# Output of a DFT surrogate for materials that may not exist (not simulated directly)

[ML-r²SCAN+rVV10] InMo2N3 [P21], (102) slab: E_surf = 1.77 J m⁻²
[ML-r2SCAN meta-GGA] Nb15Au [Pm-3m]: predicted E_gap = 0.00 eV
[ML-r²SCAN+rVV10] BiOCl monolayer/Ca2N: work of adhesion W_adh for rigid separation = 2.09 J m⁻²
[ML-r²SCAN+rVV10] Y2O3-SiO2 glass (42.5 mol% SiO2, balance Y2O3) (remark: a learned potential made the glass): density (d) = 4.57 g cm⁻³
[ML-r2SCAN meta-GGA] Li8La2O9 [P-1], (100) slab: VBM depth below vacuum = 4.27 eV
[ML-r2SCAN meta-GGA] OsB2 [C2/m]: G = 184 GPa
[ML-HSE06 hybrid DFT] germanium(IV) nitride [Fd-3m], (111) slab, from the bulk band edges: VBM depth below vacuum = 6.59 eV
[ML-r²SCAN+rVV10 with HSE06 band edges] monolayer WSSe (S side down) on Ti2CCl2 (remark: this method failed a lab check): n-type Schottky barrier height = 0.72 eV
[ML-r²SCAN with HSE06's shift] Ti0.81Pb0.19O1.81 glass (remark: a learned potential made the glass; this method failed a lab check): predicted Tauc band gap = 3.73 eV
[ML-HSE06 hybrid DFT] tin(II) sulfide [Pnma], Li_Sn (remark: further charges may be stable): acceptor ionization energy (-/0) = 0.00 eV
[ML-r²SCANh] Bi2MoO6 [C2/c]: static relative permittivity = 38.9
[ML-r²SCAN+rVV10, quasi-harmonic to first order] Zr3Ag4Cu2 [Cccm]: average linear CTE at 300 K (r2SCAN) = 12.3 ×10⁻⁶ K⁻¹
[ML-r2SCAN meta-GGA] Mg2Ni11Bi8 [P1]: resistivity ρ at 300 K = 54 uOhm cm
[ML-r²SCAN with HSE06's shift] B0.59Mg0.24Si0.17OxNy glass (N/(N+O) = 0.62) (remark: a learned potential made the glass; this method failed a lab check): predicted Tauc band gap = 4.73 eV
[ML-r²SCAN+rVV10 with HSE06 band edges] Sb(0001) coating on Na2O(111) (antifluorite type): n-type Schottky barrier height = 2.65 eV
[ML-r²SCAN+rVV10 with HSE06 band edges] I-42m NiSi3P4(100) covered by Fm-3m Cu(111) (remark: this method failed a lab check): n-type Schottky barrier height = 0.59 eV